Estimates, from a fitted model

For each compound: ML-estimated energy gap [eV]; ML-estimated formation enthalpy [eV/atom]; ML-estimated high-frequency dielectric constant
potassium barium copper oxide K3BaCu7O6: 2.33, -1.22, 4.3
Cd2BN2Cl: 2.70, -0.63, 4.0
Sr2.2Ca0.8N0.92O0.06Sb: 1.22, -1.18, 7.8
Ca3Br0.16N1.84: 1.92, -1.03, 5.2
Sr3Te2O9: 4.01, -2.29, 3.5
cesium cobalt tin iodide CsCo0.2Sn0.8I3: 1.46, -1.01, 6.1
Pb3P1.85As0.15S8: 2.36, -0.47, 7.1
AgNdTe2O8: 2.85, -1.67, 3.9
lithium gallium indium telluride LiGa0.4In0.6Te2: 1.79, -0.70, 6.4
Cd2SiSe2Te2: 1.95, -0.51, 7.3
Na5Se3: 2.14, -1.17, 4.1
Na0.96K0.04SbO3: 3.84, -1.85, 2.9
CuCl0.92I0.08: 3.19, -0.67, 3.8
lanthanum beryllium phosphide LaBe3P3: 0.45, -0.82, 12
GaAs0.97Bi0.03: 1.18, -0.39, 12
Ca2YPO6 (P21/c): 6.30, -3.44, 3.2
Ce3Sb0.4Bi3.6Pt3: 0.05, -1.00, 20
SnSbAsSe: 0.44, -0.21, 20
Ca2P0.3Sb1.7O7: 4.68, -2.54, 3.4
Nd3ZnNiO6: 2.84, -2.93, 4.5
Bi4Cr4Mg3Te7Se8: 0.36, -0.60, 14
SiP4: 1.12, -0.17, 10
barium strontium lithium phosphide Ba0.85Sr0.15LiP: 1.69, -1.07, 7.7
Co2Na3AsO6: 2.64, -1.71, 2.9
KHgAsTe3: 1.13, -0.39, 9
Rb0.99Cs0.01H2I3O9: 4.08, -0.72, 3.5
gallium aluminum sulfide Ga1.96Al0.04S3: 3.05, -1.05, 5.4
BAs0.7P0.3Pb4O8: 3.15, -1.64, 4.4
indium scandium oxide In1.94Sc0.06O3: 3.51, -1.97, 4.1
Cu0.98Ag0.02ZnGaSe3: 1.83, -0.67, 7.1
K2Br3GaO4: 3.23, -1.32, 2.9
CsCe2K0.6Cu0.4Se4: 2.01, -1.92, 4.7